Estimates, from a fitted model

compound | ML-estimated band gap [electron-volts]
LiMg3P3Br2O16: 5.8
Cs2TiCl0.6Br5.4: 1.7
Te0.7Br2O0.3: 2.4
BaAgSbSi3: 0.59
RbGeNO: 3.9
CsPbTeO3Cl: 3.4
KAgGdSe3: 1.8
LiMgBi0.98Sb0.02 (F-43m): 0.40
Ba3YGaS6: 3.0
Ca2ZnSO6: 5.9
As0.61Ga0.6In0.4P0.39: 1.4
YSeAs0.92P0.08O2: 2.1
Ge0.27TePb0.73: 0.35
CuIr1.6Ru0.4O4: 0.71
Li2BeGeSe4: 2.5
Sr(InSe2)2: 2.4
Ta0.03Nb0.97Cu3Se4: 2.2
KSn2: 0.53
DyH2NO5: 4.6
InP0.92As0.08: 1.3
Tm13S17Br3 (P6_3): 2.9
Na0.75K2.25Ba3InP4: 1.5
Na8ZrSb4: 0.8
Ho2Cl0.24O2.76 (Ia-3): 5.4
CsDy2CuS4: 2.0
K3V3P2O14: 2.2
Cu2ZnSn0.57Ge0.43S4: 1.7
KTaGeS5: 1.8
Y1.6Dy0.4O3: 5.5
Yb1.94CdNb0.06S4: 2.4
Ba0.8Ca0.2I2: 5.0
Na4Hg(SiSe3)2: 2.4